Please note that all values here are machine-learned estimates of the indicated method's results, not actual calculations or measurements. Some random noise has been added.

The ML-predicted HSE06 prediction for the sequential binding energy (energy with which the preformed neutral cluster holds one further neutral interstitial) of a cluster of one As substituted next to a vacancy in diamond-cubic Ge (Fd-3m) with an interstitial Cu atom attached is 3.6 eV.
The predicted defect binding energy (pair and separate parts all uncharged, positive means bound) for the nearest-neighbour configuration of Br on the S sublattice and an extra O atom on the monolayer in 1L WS2, using ML-predicted HSE06, is 1.7 eV.
System: the Cd(0001)/BaWO4(001) junction incorporating F at an areal density of 13.5 nm^-2 (remark: this method failed a lab check: a work of adhesion's change between two substrates); functional: ML-predicted r2SCAN+rVV10; relaxed separation work (lower of the values for leaving the impurity on the film or on the substrate): 0.86 J/m².
Q: What is the ML-predicted r2SCAN+rVV10 interfacial work of separation for a layer of Ni(111) on a substrate of rutile-type TiO2(101) with C impurities at 6.7e14 cm⁻² sandwiched between them (remark: this method failed a lab check: a work of adhesion's change between two substrates)? A: about 1.1 J/m².
Estimated binding energy for neutral pair from neutral constituents (energy released on pairing) for a Mn–Ag defect pair (Mn_i–Ag_i) in zinc-blende ZnTe (ML-predicted HSE06): 0.9 eV.
At the ML-predicted r²SCAN level, the bulk-to-interface segregation energy for the Fe3Si/SiGe(110) interface with the Sc_i defect (remark: an idealized interface) is -3.17 eV.
The complex binding energy (energy released on pairing) for neutral defects for Ba on Ge's site next to vanadium on Si's site in zinc-blende SiGe (F-43m, an ordered alloy), according to ML-predicted HSE06, is 2.8 eV.
Based on ML-predicted HSE06, the pairing energy (neutral defects, > 0 is attractive) for a rhenium–silicon defect pair (Re_Ge–Si_Ge) in diamond-cubic germanium (Fd-3m) is estimated at about 0.8 eV.
[ML-predicted r2SCAN+rVV10] The relaxed work of adhesion for RuO2(100) coated with Ni(111), with Cl at a dose of 7.2e14 cm^-2 at the boundary (remark: this method has passed no lab check, and failed one on pairs that react) is 0.31 J/m².
With the ML-predicted HSE06 functional, the binding energy (positive if they attract) (between neutral defects) for interstitial Cu next to interstitial Zr in zinc-blende SiGe (F-43m, an ordered alloy) works out to 0.79 eV.
